Formula; Symmetry; Functional; Result
CdSe2O5; C2/c; ML-r2SCAN + SOC; valence-band spin-splitting constant 0.000 eV Å
LaGaBi2; P6/mmm; ML-r2SCAN+rVV10; average interband ε₂ between 800 and 2500 nm 36
Ca6Al2Cu3RhCl18; C2/m; ML-r2SCAN meta-GGA; Weiss temperature θW -9 K
PdF4 (palladium tetrafluoride); Cmce; ML-r2SCAN+rVV10; E_coh (SOC) 3.0 eV per atom